SrSn0.25Ti0.75O3/KTa0.25Nb0.75O3 on SrTiO3(001) by an ML model of a dielectric-dependent hybrid + SOC (remark: this method failed a lab check) => VBO (first layer − the second layer) 0.0 eV
β-(InxGa1−x)2O3 (x = 0.125)/β-(AlxGa1−x)2O3 (x = 0.375) heterostructure on β-Al0.25In0.25Ga1.5O3(001) by an ML model of a dielectric-dependent hybrid + SOC (remark: this method failed a lab check) => VBO (first layer − the second layer) 0.0 eV
BiGaO3/BiAlO3 heterostructure on Ba0.5Pb0.5SnO3(001) by an ML model of a dielectric-dependent hybrid + SOC (remark: this method failed a lab check) => VBO (first layer − the second layer) 0.2 eV
K0.5Ag0.5NbO3/LaYO3 on K0.5Ag0.5NbO3(001) by an ML model of a dielectric-dependent hybrid + SOC (remark: this method failed a lab check) => VBO (first layer − the second layer) 0.4 eV